Rough figures, taken from calculations and perturbed at random.

The approximate HSE06+SOC number for the CBO (In₀.₈₇₅Al₀.₁₂₅P relative to In₀.₅₆₂₅Al₀.₄₃₇₅As₀.₅₆₂₅P₀.₄₃₇₅) of the interface of In₀.₅₆₂₅Al₀.₄₃₇₅As₀.₅₆₂₅P₀.₄₃₇₅ with In₀.₈₇₅Al₀.₁₂₅P, strained to InP (001) is about -0.10 eV.
Within approximate DFT-HSE06, the (3+/4+) thermodynamic transition level below the conduction band edge for C at the N position complexed with an Al vacancy (C_N–V_Al) in aluminium nitride (remark: C_N–v_Al(+4) can rearrange into a lower defect; C_N–v_Al(+4) may not be converged; C_N–v_Al(+3) can rearrange into a lower defect; C_N–v_Al(+3) may not be converged; C_N–v_Al can rearrange into a lower defect) comes to 5.15 eV.
Question: For Ag diffusing interstitially in fluorite-type calcium difluoride (q = +1) (remark: r2SCAN's barrier changed by -0.33 eV from the smaller supercell to the larger, so it may not be converged in the cell's size), what is the migration barrier in all three dimensions in approximate DFT-HSE06? Answer: 1.79 eV.
Result for Si₀.₅Ge₀.₅ on (001) Si with Zn substitution for either Ge or Si at the interface (1.69×10¹⁴ atoms/cm²) (remark: the alloy is an ordered stand-in), approximate DFT-r2SCAN level, energy at the Si site in bulk Si₀.₅Ge₀.₅ relative to the main interface site: 0.0 eV.
According to approximate PBE0, the binding energy for (Hᵢ-Oᵢ)³⁻ from Hᵢ¹⁻ + Oᵢ²⁻ (positive if bound) for interstitial H next to interstitial O in monoclinic HfO2 (P21/c) equals about -0.20 eV.
Approximate r²SCAN+rVV10 with HSE06 band edges puts the CBO (BaH₂ relative to Pd₃P₂S₈) for BaH₂ (001)/Pd₃P₂S₈ (0001) at 3.0 eV.
System: a substitutional B impurity complexed with a substitutional O impurity (B_C–O_C) in carbon (Fd3̄m); functional: approximate DFT-HSE06; donor ionization energy (0/1+): 3.9 eV.
This section concerns Ca diffusing interstitially in zircon-type ZrSiO₄ (q = +2), whose upper-bound migration barrier for 3D percolation in approximate DFT-r2SCAN is about 1.9 eV.
The value we adopt for the approximate DFT-HSE06 binding energy for Fermi level at the valence band maximum (positive if bound) of a substitutional Be impurity complexed with a substitutional Ge impurity (Be_C–Ge_C) in cubic diamond (carbon) is about 3.19 eV.
We report the approximate r²SCAN+rVV10 with HSE06 band edges CBO (WTe₂ relative to MoSe₂) for WTe₂/MoSe₂ bilayer as 0.2 eV.
Method: approximate DFT-r2SCAN; property: highest saddle-point energy for solute jumps; structure: the N–vacancy pair moving on the O sublattice in bixbyite diindium trioxide (q = +1); value: 1.41 eV.
What does approximate DFT-HSE06 give for the binding energy for (Hf_Al-Zr_Al)¹⁻ from Hf_Al⁰ + Zr_Al¹⁻ (positive if bound) of Hf at the Al position complexed with Zr at the Al position (Hf_Al–Zr_Al) in α-aluminum(III) oxide (R3̄c)? 2.06 eV.
The approximate PBE0 number for the (1+/2+) thermodynamic transition level above the valence band edge of La at the Hf position complexed with Sn at the Hf position (La_Hf–Sn_Hf) in baddeleyite-type hafnium(IV) oxide (remark: the host may rearrange around La_Hf–Sn_Hf(+1)) is 0.5 eV.
